Calculated results with some random noise added

zinc-blende GaAs [F-43m], substitutional O on the As site and Be at a site normally held by Ga side by side by approximate HSE06 (remark: the host may rearrange around Be_Ga–O_As(-2); the host may rearrange around O_As(-1)) → reaction energy gain for Be_Ga(-1) + O_As(-1) → Be_Ga–O_As(-2) 0.02 eV
beta-Ga2O3, V_Ga defect in the first coordination shell of one S atom in place of a host O atom by approximate HSE06 (remark: S_O–v_Ga can rearrange into a lower defect; v_Ga can rearrange into a lower defect) → binding energy (positive if they attract) (between neutral defects) 3.93 eV
wurtzite GaN, one F atom in place of a host N atom and one Mg atom in place of a host Ga atom on neighbouring sites by approximate HSE06 → binding energy for E_F pinned at the valence band's top 2.01 eV
monoclinic HfO2 [P21/c], silicon atom occupying a hafnium site beside a silicon atom occupying a hafnium site by approximate HSE06 (remark: some electrons of Si_Hf–Si_Hf(-4) may be the host's own; Si_Hf–Si_Hf(-4) may not be converged; some electrons of Si_Hf(-2) may be the host's own) → binding energy (positive if they attract) (Si_Hf(-2) + Si_Hf(-2) → Si_Hf–Si_Hf(-4)) -0.67 eV